Rough figures, taken from calculations and perturbed at random.

If approximate HSE is used for a pair made of a S-for-C substitution and an interstitial H atom in 4H-SiC, the resulting E_bind for neutral pair from neutral constituents (isolated defects minus complex) is 2.6 eV.
Density functional theory with approximate HSE puts the E_bind for neutral pair from neutral constituents (isolated defects minus complex) for a pair made of a Ge-for-Al substitution and a Ti-for-Al substitution in AlN at 0.8 eV.
Density functional theory with approximate HSE puts the E_bind for neutral pair from neutral constituents (isolated defects minus complex) for a pair made of a N-for-O substitution and a Sn-for-Hf substitution in monoclinic HfO2 at 0.0 eV.
For the E_bind for neutral pair from neutral constituents (isolated defects minus complex) of a pair made of a Sc-for-Zr substitution and a vacant O site in monoclinic ZrO2, approximate HSE yields about 4.07 eV.
[approximate HSE] The E_bind for neutral pair from neutral constituents (isolated defects minus complex) for a pair made of a substitutional Au impurity and an interstitial Mn atom in Si is about 2.0 eV.
In the case of C on N's site next to a vacancy of N in Si2N2O (Cmc21) (remark: C_N–v_N(0) can rearrange into a lower defect; C_N–v_N can rearrange into a lower defect; v_N(0) can rearrange into a lower defect; v_N can rearrange into a lower defect), the E_bind for neutral pair from neutral constituents (isolated defects minus complex) from approximate HSE is about 1.73 eV.
With exchange and correlation described by approximate HSE, the E_bind for neutral pair from neutral constituents (isolated defects minus complex) for a pair made of an As-for-N substitution and a Ge-for-Ga substitution in GaN is 0.18 eV.
With approximate HSE, the E_bind for neutral pair from neutral constituents (isolated defects minus complex) for a pair made of a C-for-O substitution and an interstitial Na atom in α-quartz SiO2 (P3_221, No. 154) is about 3.6 eV.
We consider a pair made of a substitutional Be impurity and a substitutional Ge impurity in diamond (C), for which the approximate HSE E_bind for neutral pair from neutral constituents (isolated defects minus complex) is about 3.3 eV.
The short answer is that the approximate HSE E_bind for neutral pair from neutral constituents (isolated defects minus complex) for a pair made of a B-for-Si substitution and an O-for-C substitution in 4H-SiC is 4.0 eV.
Result for P on Ge's site next to Sn on Ge's site in diamond-cubic Ge (Fd-3m), approximate HSE level, E_bind for neutral pair from neutral constituents (isolated defects minus complex): about 0.3 eV.
